Output of a DFT surrogate

When Ca₄ZnGe₂P₈ in No. 227 is calculated with ML-HSEsol, the static εr is 15.1.
When YAgC₆N₂O₈ in No. 7 is calculated with ML-HSE06, the static εr is 6.04.
When NdGaO3 in R-3c is calculated with ML-r2SCANh, the static εr is 28.3.
We ran ML-HSE06 on Ca3Mg2S2N2 in R-3m and found that its static εr is 13.4.
We ran ML-r²SCAN on Sc2TeO6 in P321 and found that its static εr is 14.3.
When CsSnIBr2 in P4/mmm is calculated with ML-r2SCAN+rVV10, the static εr is 41.9.
When Al₇TlIn₃Ga₂₁N₃₂ in No. 154 is calculated with ML-HSE06, the static εr is 10.4.
When La6ZnO4(PO4)4 in P-1 is calculated with ML-HSE06, the static εr is 15.4.
When K₅ScO₄ (potassium scandium oxide) in No. 59 is calculated with ML-HSE06, the static εr is 7.4.
When Na3RhH6 in Pnma is calculated with ML-r²SCAN, the static εr is 8.0.
We ran ML-HSE06 on Sr₂TiV₂WO₁₂ in No. 143 and found that its static εr is 19.2.
When C₁₅H₁₆N₅O₃ in No. 2 is calculated with ML-r²SCAN, the static εr is 4.20.